# Estimates from a network trained on simulations (not simulated directly)

When S(i) migration in magnesium zinc cadmium sulfide (MgZn2CdS4) (Pmm2) (path: the easiest) is calculated with ML-HSE06 on a learned potential's paths, the migration barrier is 0.62 eV.

When Li2MnZn2Co6Rh (P2/m) is calculated with ML-DFT-r2SCAN, the bulk modulus is 129 GPa.

When WSSe monolayer (S side down) supported on Cu (110) is calculated with ML-r2SCAN+rVV10, the energy per unit area to separate the interface into unrelaxed slabs is 1.00 J m-2.

We ran ML-HSE06, on the structure from r2SCAN+U on iron chromium vanadium oxide (Fe3CrV4O16) (P2/m) and found that its high-frequency dielectric constant (HSE06) is 4.74.

We ran an ML model of a dielectric-dependent hybrid+SOC on the junction between KTaO3 and SrZr0.25Ti0.75O3 grown on KNbO3(001) (remark: this method failed a lab check) and found that its valence band lineup (KTaO3 measured from SrZr0.25Ti0.75O3) is -0.17 eV.

We ran ML-r2SCAN+U on Ac/Al site exchange in actinium aluminum iron oxide (Ac16Al9Fe3O40) (Cmce) (charge: 0) and found that its close anti-site pair energy is 4.43 eV.

When a PbPt gate on amorphous HfO2 is calculated with ML-DFT-r2SCAN (remark: a learned potential made the glass), the work per unit area to separate the interface without relaxation is 0.31 J m-2.

We ran ML-DFT-r2SCAN on a crystalline Nb3HfC4 gate on amorphous ZrO2 (remark: a learned potential made the glass; this method failed a lab check) and found that its metal gate effective work function is 4.00 eV.

When Pnnm FeP2 (010)/R-3m NaInS2 (10-14), lattice match 2 is calculated with ML-r2SCAN+rVV10 (remark: this method failed a lab check), the work of separation per unit area is 0.51 J m-2.

We ran ML-DFT-r2SCAN on a (130) slab of rhenium platinum boride (Re5PtB) (Cmcm) and found that its γ_surf is 3.04 J m-2.

When the junction between β-Al1.5In0.5O3 and β-Al0.25In0.25Ga1.5O3 grown on β-Al0.75Ga1.25O3(010) is calculated with an ML model of a dielectric-dependent hybrid+SOC (remark: this method failed a lab check), the valence band lineup (β-Al1.5In0.5O3 measured from β-Al0.25In0.25Ga1.5O3) is -0.24 eV.

When MoIrSi (Pnma) is calculated with ML-DFT-r2SCAN, the Drude plasma energy ħΩ_p is 1.99 eV.

When tin tantalum selenide (SnTa2Se6) (C2/m) is calculated with ML-r2SCAN+rVV10, the formation energy is -0.74 eV atom⁻¹.

When amorphous 82.4ZrO2–17.6La2O3 (mol%) is calculated with ML-r2SCAN with HSE06's shift (remark: a learned potential made the glass; this method failed a lab check), the predicted optical gap E_opt from Tauc extrapolation is 5.18 eV.

When O dissolved in Ru at 600 K is calculated with ML-DFT-r2SCAN, the ΔG_seg at grain boundaries is -1.46 eV.

When HfO2 (210) (polar orthorhombic hafnia structure) covered by Re (0001) is calculated with ML-r2SCAN+rVV10 (remark: this method failed a lab check), the interface separation energy is 1.58 J m-2.

We ran ML-HSE06 with spin-orbit coupling on strontium holmium silver sulfide (SrHoAgS3) (C2/m) (remark: 4f levels left out) and found that its predicted band gap is 1.61 eV.

We ran ML-DFT-r2SCAN on lithium copper sulfide (LiCu3S3) (R3m) and found that its shear modulus is 21.0 GPa.

When the junction between In0.5625Ga0.4375As and In0.3125Al0.1875Ga0.5As0.5Sb0.5 grown on InP(001) is calculated with ML-HSE06+SOC (remark: this method failed a lab check), the conduction band lineup (In0.3125Al0.1875Ga0.5As0.5Sb0.5 measured from In0.5625Ga0.4375As) is 0.57 eV.

When the Zr-Sc-Zn compound Zr2Sc8Zn11 (P2/m) is calculated with ML-DFT-r2SCAN (remark: without LO-TO splitting), the ω_max(Γ) is 258 cm⁻¹.

When the Pd-Au-Zn compound Pd4AuZn3 (P4/mmm) is calculated with ML-DFT-r2SCAN, the bulk modulus is 161 GPa.

When sodium strontium fluoride (NaSrF3) (Pnma) is calculated with ML-r2SCAN+U (remark: without LO-TO splitting), the ω_max(Γ) is 398 cm⁻¹.

When Co59Fe33Hf8 glass is calculated with ML-DFT-r2SCAN (remark: a learned potential made the glass; the modulus is about 15% above a fully relaxed glass's), the E is 155 GPa.

We ran ML-DFT-r2SCAN on PdLaSbO6 (P312) and found that its effective hole mass is 3.9 m_0.

When Cr5Y15Sb3AsSe16 (P4mm) is calculated with ML-DFT-r2SCAN, the shear modulus is 42.9 GPa.

When Pm-3m TbMg (111)/R-3m KLaTe2 (11-20), lattice match 2 is calculated with ML-r2SCAN+rVV10 with HSE06 band edges (remark: this method failed a lab check; 4f levels left out), the Schottky barrier height for electrons is 0.22 eV.

We ran ML-DFT-r2SCAN on the neutral S vacancy in Tl12Si6Mo14Pb12S31 (R-3m) (under sulfur-rich conditions) and found that its E_form is 2.85 eV.

We ran ML-r2SCAN+rVV10 on ScAl3 (scandium trialuminide) (Pmm2) and found that its Drude plasma energy ħΩ_p is 4.97 eV.

When hafnium niobium carbide (HfNb5C5) (C2/m) is calculated with ML-DFT-r2SCAN, the predicted band gap is 0.00 eV.

We ran ML-r2SCAN with HSE06 band edges on Ti on the Ta site in barium cobalt tantalum oxide (Ba2CoTaO6) (Fm-3m) (growth conditions giving the lowest defect formation energy) (remark: further charges may be stable) and found that its defect formation energy at mid-gap is 0.16 eV.

We ran ML-r2SCAN with HSE06 band edges on the Mg vacancy in magnesium cadmium tin phosphide (MgCdSn2P4) (I-4) (growth conditions giving the lowest defect formation energy) (remark: further charges may be stable) and found that its defect formation energy at mid-gap is 2.22 eV.